Machine-learning estimates, not calculations

surrogate r²SCAN+rVV10 run on hexagonal NbB₂(0001)/pyrite-type PdSb₂(111) interface finished: interface separation energy = 3.26 J m-2
surrogate r²SCAN+rVV10 run on tetragonal TaMoN(001)/cubic LaCd(110) interface finished: interface separation energy = 1.75 J m-2
surrogate r²SCAN+rVV10 run on P21212 Pd7Se4(110) on P42/mnm IrO2(100) finished: interface separation energy = 1.71 J m-2
surrogate r²SCAN+rVV10 run on cubic ZrRu(110)/double perovskite Ca₃WO₆(010) interface (remark: this method failed a lab check: work of separation) finished: interface separation energy = 2.24 J m-2